Estimates, from a fitted model

Columns: ML-estimated band gap [electronvolts]; ML-estimated volume per atom [Å³]; ML-estimated total thermal conductivity [W m⁻¹ K⁻¹]; ML-estimated formation enthalpy [eV/atom]
Mo0.96Si0.04Se2 is 1.47, 20.2, 23, -0.78
trigonal Eu0.83Ba0.17Cd2As2 (P-3m1) is 0.79, 25.7, 2.0, -0.74
Rb2Hg2.7Zn0.3Te4 is 1.47, 35.3, 0.32, -0.59
Ga0.94Fe0.06N is 2.80, 11.50, 39, -0.69
Na2MnO2 (P-3m1) is 2.80, 12.89, 3.9, -1.81
Ho1.2In0.8O3 is 3.99, 14.10, 6.7, -3.12
CoSi0.7C0.3O3 is 3.94, 10.78, 3.2, -2.11
Ge4Li10S17Zn4 is 3.20, 19.75, 4.0, -1.08
BaI1.88H2O7Br0.12 is 4.03, 14.94, 0.9, -1.11
CuO6Sr2Tl2 is 1.64, 14.44, 1.9, -1.66
As2Se0.24S2.76 is 2.23, 23.9, 1.3, -0.18
As2SeSr4 is 1.44, 30.6, 1.1, -1.54
K4YErSe5 is 2.47, 31.3, 1.1, -1.77
O2RbTi is 1.83, 15.60, 3.0, -2.69
InP0.95N0.05 is 1.15, 24.9, 20, -0.32
Na0.5GePb1.69Sn0.06S4 is 2.02, 24.6, 0.59, -0.59
BiInS5Sr2 is 2.14, 25.3, 0.8, -1.38
iron(III) iodide (FeI3) is 2.65, 35.6, 1.1, -0.30
Cs3Lu1.51Sb0.49Br9 (P-3m1) is 3.59, 36.7, 0.35, -1.94
orthorhombic HfO3Sc (Pnma) is 2.70, 11.43, 7.8, -3.71
Li2Si0.1Ge0.9S4Pb is 2.46, 20.6, 1.2, -0.92
K0.4Rb1.6O is 2.45, 24.3, 1.2, -1.21
KSr2Br5 (P21/c) is 5.92, 34.5, 0.80, -2.36
Sb2Te4Zn is 0.56, 30.9, 0.80, -0.24